These calculated values have been blurred a little, so none is exact.

With the approximate PBE0 functional, the transition level above valence band (+1/0) for the Si–W complex (SiHf–WHf) in monoclinic ordered Hf0.5Zr0.5O2 (Pc, No. 7, ordered mixed crystal) works out to 3.8 eV.
Estimated transition level above valence band (0/-2) for the Y–H complex (Y_Zr–H_i) in monoclinic ordered Hf0.5Zr0.5O2 (Pc, No. 7, ordered mixed crystal) (approximate PBE0): 4.17 eV.
Our approximate r²SCAN estimate of the transition level above valence band (-1/-2) for the Nb–Sc complex (NbZr–ScZr) in monoclinic zirconia is about 3.85 eV.
What does approximate PBE0 give for the transition level above valence band (+1/-2) of the Si–vacancy complex (SiY–VY) in cubic yttrium oxide (Ia-3, No. 206) (remark: the host may rearrange around Si_Y–v_Y(+1))? about 1.8 eV.
